Predictions of a model fitted to DFT for real and hypothetical materials

With ML-r²SCAN, we obtain for YNi5Ge3 (space group Pnma, no. 62) a room-temperature resistivity of 49 uOhm cm.

With ML-r²SCAN, we obtain for Co3Te4I2 (space group P-3m1, no. 164) a room-temperature resistivity of 81 uOhm cm.

Calculations on SnSb3Ir2Rh6 (space group P-6m2, no. 187) with ML-r²SCAN yield a room-temperature resistivity of 29.5 uOhm cm.

With ML-r²SCAN, we obtain for TiAuGa (space group P-6m2, no. 187) a room-temperature resistivity of 64 uOhm cm.

With ML-PBEsol+SOC, we obtain for Ta8Ag (space group I4/mmm, no. 139) a room-temperature resistivity of 34.8 uOhm cm.

Calculations on FeCuP (space group P4/nmm, no. 129) with ML-r²SCAN yield a room-temperature resistivity of 33.5 uOhm cm.

Calculations on LaPtGe3 (space group I4mm, no. 107) with ML-r²SCAN yield a room-temperature resistivity of 23.8 uOhm cm.

Calculations on BaNiPd (space group P42/mmc, no. 131) with ML-r²SCAN yield a room-temperature resistivity of 35.3 uOhm cm.

Calculations on Sr6GaN (space group C2/m) with ML-r²SCAN yield a room-temperature resistivity of 55 uOhm cm.

Calculations on Ba6Al5Cr4C2N3 (space group P4/mmm, no. 123) with ML-r²SCAN yield a room-temperature resistivity of 81 uOhm cm.

Calculations on LiHfMg4Ge4 (space group P4mm, no. 99) with ML-r²SCAN yield a room-temperature resistivity of 23.0 uOhm cm.

Calculations on ZrCuGeP (space group P4/nmm, no. 129) with ML-r²SCAN yield a room-temperature resistivity of 17.5 uOhm cm.